TiSSe<sub>4</sub> (Cmcm, #63) / ML-r²SCAN+U / vibrational free energy (298 K): -24 meV/atom
LiSm<sub>2</sub>SbO<sub>6</sub> (P1, #1) / ML-r2SCAN / vibrational free energy (298 K): 35 meV/atom
Hf<sub>6</sub>ZnSi<sub>2</sub>Ni<sub>6</sub>Sb<sub>3</sub> (P-1, #2) / ML-r2SCAN / vibrational free energy (298 K): -20 meV/atom
Ba<sub>2</sub>SrSc<sub>2</sub>Te<sub>3</sub>Se<sub>3</sub> (P-1, #2) / ML-r²SCAN+rVV10 / vibrational free energy (298 K): -52 meV/atom
Zr<sub>2</sub>(CN<sub>2</sub>)N<sub>2</sub> (P-3m1, #164) / ML-r2SCAN / vibrational free energy (298 K): 69 meV/atom
CaAl<sub>2</sub>C<sub>2</sub>O<sub>8</sub> (P-3c1, #165) / ML-r2SCAN / vibrational free energy (298 K): 86 meV/atom
RaSr<sub>2</sub>CO<sub>5</sub> (Immm, #71) / ML-r2SCAN / vibrational free energy (298 K): 31 meV/atom
Ca12AlIn6Sb3P12 (C2/c) / ML-r2SCAN / vibrational free energy (298 K): -19 meV/atom
In<sub>2</sub>SiTe (I-42d, #122) / ML-r²SCAN+rVV10 / vibrational free energy (298 K): -41 meV/atom
Co<sub>2</sub>GaB (C2/c, #15) / ML-r2SCAN / vibrational free energy (298 K): 22 meV/atom
Li(Sb<sub>2</sub>)<sub>4</sub> (R-3m, #166) / ML-r²SCAN+rVV10 / vibrational free energy (298 K): -60 meV/atom
CaMgGe (P4/nmm, #129) / ML-r2SCAN / vibrational free energy (298 K): -17 meV/atom
Zn2Te3 (C2/c) / ML-r²SCAN+rVV10 / vibrational free energy (298 K): -57 meV/atom
Ca<sub>2</sub>AlO<sub>4</sub> (I4/mmm, #139) / ML-r2SCAN / vibrational free energy (298 K): 37 meV/atom
RbLu5Cu4S10 (F-43m) / ML-r2SCAN / vibrational free energy (298 K): -24 meV/atom
Tl<sub>2</sub>Se<sub>3</sub>O<sub>7</sub> (P-1, #2) / ML-r2SCAN / vibrational free energy (298 K): 3 meV/atom
Sr3Fe2(SO3)6 (R-3c) / ML-r²SCAN+U / vibrational free energy (298 K): 48 meV/atom
ordered AgGaSe<sub>1.5</sub>S<sub>0.5</sub> (C2, #5) / ML-r²SCAN+rVV10 / vibrational free energy (298 K): -40 meV/atom
vanadium tetrafluoride (Fdd2, #43) / ML-r2SCAN / vibrational free energy (298 K): 27 meV/atom
In<sub>2</sub>CrO<sub>6</sub> (Pmn2<sub>1</sub>, #31) / ML-r2SCAN / vibrational free energy (298 K): 41 meV/atom
Ba<sub>2</sub>Mg<sub>12</sub>BeTe<sub>10</sub>S<sub>5</sub> (P1, #1) / ML-r2SCAN / vibrational free energy (298 K): -26 meV/atom
K6Li2CaMg3O8 (Imm2) / ML-r²SCAN+U / vibrational free energy (298 K): 18 meV/atom
Hf<sub>6</sub>Nb<sub>4</sub>W<sub>3</sub>O<sub>28</sub> (P-1, #2) / ML-r²SCAN+U / vibrational free energy (298 K): 44 meV/atom
LaYIrGe2 (C2/m) / ML-r2SCAN / vibrational free energy (298 K): -40 meV/atom
thallous hydroxide (I4/m, #87) / ML-r²SCAN+rVV10 / vibrational free energy (298 K): 65 meV/atom
Rb4Sc2Mn2Cu2Te2S9 (C2) / ML-r²SCAN+rVV10 / vibrational free energy (298 K): -30 meV/atom
Pd<sub>8</sub>Al (I4/mmm, #139) / ML-r2SCAN / vibrational free energy (298 K): -29 meV/atom
Bi<sub>4</sub>Te<sub>3</sub> (R-3m, #166) / ML-r²SCAN+rVV10 / vibrational free energy (298 K): -82 meV/atom
SrMn2O4(O2)2 (P3m1) / ML-r2SCAN / vibrational free energy (298 K): 37 meV/atom
Zn2GeO4 (I-42d) / ML-r2SCAN / vibrational free energy (298 K): 39 meV/atom
AcOCl (P4/nmm) / ML-r2SCAN / vibrational free energy (298 K): -12 meV/atom
cesium hexachlorotungstate(IV) (Fm-3m, #225) / ML-r²SCAN+U+rVV10 / vibrational free energy (298 K): -45 meV/atom